Estimates for ideal, clean interfaces

[surrogate r2SCAN+rVV10] V2C(110) (ζ-Fe2N structure) with a Zn(0001) overlayer (remark: this method has passed no lab check, and failed one on pairs that react): work of separation W_sep = 3.1 J/m²
[surrogate r2SCAN+rVV10] NiGe(001) on top of tetragonal HfO2(100) (remark: this method failed a lab check: work of separation): work of separation W_sep = 1.5 J/m²
[surrogate r2SCAN+rVV10] Ga2O3(11−20) (corundum structure) with a CoAl(110) overlayer (remark: this method failed a lab check: a work of adhesion's change between two substrates): work of separation W_sep = 2 J/m²
[surrogate r2SCAN+rVV10] Fm-3m AgCl(110) on I-42m Cu2ZnGeS4(001): work of separation W_sep = 0.7 J/m²
[surrogate r2SCAN+rVV10] P-3m1 HfS2(0001) on R-3m RbPrSe2(0001): work of separation W_sep = 0.3 J/m²
[surrogate r2SCAN+rVV10] LaZn(110) on top of PrPt2(111): work of separation W_sep = 2.7 J/m²
[surrogate r2SCAN+rVV10] LaZn(110) on top of fcc Co(110): work of separation W_sep = 3.2 J/m²
[surrogate r2SCAN+rVV10] Fm-3m Ag(100) on I-4 Cu2ZnGeTe4(001) (remark: this method failed a lab check: work of separation): work of separation W_sep = 1.3 J/m²
[surrogate r2SCAN+rVV10] LiBr(110) on top of GaAs(110): work of separation W_sep = 0.6 J/m²
[surrogate r2SCAN+rVV10] Nb2O5(100) on top of Bi2O2Te(112): work of separation W_sep = 0.5 J/m²
[surrogate r2SCAN+rVV10] In(101) on Si-ended CoSi(111) (FeSi structure) (remark: this method has passed no lab check, and failed one on pairs that react): work of separation W_sep = 2.2 J/m²
[surrogate r2SCAN+rVV10] P4/nmm PrOCl(001) on P63/mmc InGaO3(11-20): work of separation W_sep = 0.7 J/m²